Surrogate-model predictions

Calculations on face-centered cubic nickel(111) on a Co2Si-type dinickel germanide (100) substrate with surrogate r²SCAN+rVV10 yield a work of separation of 3.39 J/m². Calculations on Fm-3m Ag(110) on Pm-3m HfIr3(111) with surrogate r²SCAN+rVV10 yield a work of separation of 2.73 J/m². Calculations on cubic vanadium nitride (100) on a rhombohedral cesium oxide (0001) substrate with surrogate r²SCAN+rVV10 (remark: this method failed a lab check: work of separation) yield a work of separation of 0.39 J/m². Calculations on β-Co(111) on an orthorhombic cobalt sulfarsenide (100) substrate with surrogate r²SCAN+rVV10 (remark: this method failed a lab check: work of separation) yield a work of separation of 2.3 J/m². Calculations on orthorhombic strontium zinc oxide (100) on a cubic cadmium telluride (110) substrate with surrogate r²SCAN+rVV10 yield a work of separation of 0.49 J/m². Calculations on body-centered cubic niobium(111) on a monoclinic praseodymium niobate (22-1) substrate with surrogate r²SCAN+rVV10 (remark: this method failed a lab check: work of separation) yield a work of separation of 2.13 J/m². With surrogate r²SCAN+rVV10, we obtain for tetragonal iron platinum (001) on a hexagonal titanium diboride (0001) substrate a work of separation of 6.04 J/m². With surrogate r²SCAN+rVV10, we obtain for a potassium(110) coating on lanthanum scandate (010) (orthorhombic perovskite structure) (remark: this method failed a lab check: a work of adhesion's change between two substrates) a work of separation of 0.82 J/m². Calculations on hexagonal Y5Ge3(0001) on a PuBr3-type dysprosium chloride (010) substrate with surrogate r²SCAN+rVV10 (remark: this method failed a lab check: work of separation) yield a work of separation of 1.48 J/m². Calculations on cubic cobalt disilicide (111) on a monoclinic cobalt monogermanide (100) substrate with surrogate r²SCAN+rVV10 yield a work of separation of 2.67 J/m². With surrogate r²SCAN+rVV10, we obtain for cubic SrHg(110) on an orthorhombic Pd2B(010) substrate a work of separation of 2.26 J/m². Calculations on trigonal titanium diselenide (0001) on a tetragonal molybdenum disilicide (001) substrate with surrogate r²SCAN+rVV10 yield a work of separation of 0.97 J/m². Calculations on tetragonal Ta2Se(001) on a tetragonal molybdenum disilicide (001) substrate with surrogate r²SCAN+rVV10 yield a work of separation of 0.68 J/m². With surrogate r²SCAN+rVV10, we obtain for α-V3S(101) on a hexagonal beryllium(0001) substrate a work of separation of 3.09 J/m². With surrogate r²SCAN+rVV10, we obtain for cubic lutetium titanate (110) on a cubic lead sulfide (110) substrate a work of separation of 0.57 J/m². With surrogate r²SCAN+rVV10, we obtain for cubic YIr2(100) on a hexagonal Ti2InN(0001) substrate a work of separation of 4.72 J/m².